Learned estimates of DFT results for known or invented materials.

Q: What does ML-r²SCAN give for Pd8PtAu2 (C2/m)?
A: The plasma frequency is 4.61 eV.

Task: estimate the ML-r²SCAN result for tetragonal BaAs3Pd13Pt2 (P4mm).
Answer: plasma frequency 3.22 eV

Q: What does ML-r2SCAN, from the Fermi surface give for Ca9Cu3Po3Sb5 (P2/m)?
A: The mean plasma frequency is 0.98 eV.

Task: estimate the ML-r²SCAN result for monoclinic Ca3LuSi4 (C2/m).
Answer: plasma frequency 2.54 eV

Task: estimate the ML-r²SCAN result for LiYGa20Ru6Au4 (P21).
Answer: plasma frequency 2.08 eV

Task: estimate the ML-r²SCAN result for monoclinic Ir4Au3Rh2 (C2/m).
Answer: plasma frequency 4.47 eV

Q: What does ML-r²SCAN give for rhombohedral AgHf4N3 (R-3m)?
A: The plasma frequency is 3.46 eV.

Task: estimate the ML-r²SCAN result for cubic CaYRhPd (F-43m).
Answer: plasma frequency 3.94 eV

Q: What does ML-r²SCAN give for Hf3Co4Si4 (Immm)?
A: The plasma frequency is 2.32 eV.

Task: estimate the ML-r²SCAN result for hexagonal YPdCu (P-6m2).
Answer: plasma frequency 5.06 eV

Q: What does ML-r²SCAN give for hexagonal BiZr3N2 (P6_3/mmc)?
A: The plasma frequency is 4.65 eV.

Task: estimate the ML-r²SCAN result for orthorhombic MnAgZn (Immm).
Answer: plasma frequency 5.53 eV

Q: What does ML-r²SCAN give for orthorhombic Fe2Ir3Sn (Cmmm)?
A: The plasma frequency is 3.64 eV.

Q: What does ML-r²SCAN give for orthorhombic Sr3PtZn2 (Pnma)?
A: The plasma frequency is 2.25 eV.

Q: What does ML-r2SCAN+rVV10 give for orthorhombic Ba2ZnGaSe5 (Cmc2_1)?
A: The plasma frequency is 1.64 eV.

Q: What does ML-r²SCAN give for Mg2Ni6Ga5 (Pm-3)?
A: The plasma frequency is 3.57 eV.